Surrogate-model predictions

| formula | case | method | charge-conserving binding energy for La_Y(0) + Te_O(-1) → La_Y–Te_O(-1) [eV] |
|---|---|---|---|
| bixbyite Y2O3 | first-neighbour pair formed by La substituting for Y and the Te-on-O substitution | estimated HSE06 | 0.39 |